Predictions of a model fitted to DFT for known or invented materials (not first-principles results):

crystal & functional & remark & hole barrier from the first layer into the second [eV] \\
\hline
CaZrS3–CaZr0.25Ti0.75O3 heterointerface on SrTiO3(001) & an ML model of a dielectric-dependent hybrid + spin-orbit coupling & this method failed a lab check & -0.03 \\
AgTa0.75Sb0.25O3–KNb0.25Sb0.75O3 heterointerface on NaSbO3(001) & an ML model of a dielectric-dependent hybrid + spin-orbit coupling & this method failed a lab check & 1.23 \\